Throughout this document, values are a machine-learned model's estimates of what the named functional would produce, not calculations or measurements. Some random noise has been added.

Note that the ML-HSE06 binding energy (drop in energy from two distant neutral defects to one neutral pair) for the Si-on-N substitution and substitutional P on the N site in adjacent positions in the bulk hexagonal BN lattice is 0.25 eV.
Modelling Se on the C sublattice next to a single Ti interstitial in 4H-SiC with ML-HSE06, one finds that the pair binding strength (energy by which the neutral pair lies below its separate neutral constituents) is 0.04 eV.
The binding energy (separated minus paired, all defects neutral) obtained with ML-HSE06 for the S_O substitutional defect and substitutional Nb on the Hf site side by side in monoclinic HfO2 is 0.0 eV.
If ML-HSE06 is used for the B adatom paired with an extra W atom on the monolayer at nearest-neighbour distance in monolayer MoS2 (remark: all defects neutral), the resulting pair binding energy is 1.49 eV.
Method: ML-HSE06; property: defect-pair binding energy (all species neutral, positive for attraction); structure: an empty Ti lattice site directly beside Cl substituting for O in anatase TiO2; value: 5.43 eV.
System: the H_N substitutional defect immediately neighbouring Sb substituting for Ga in GaN (P63mc); functional: ML-HSE06; binding energy (neutral pair relative to its separate neutral parts, positive if bound): about 3.3 eV.
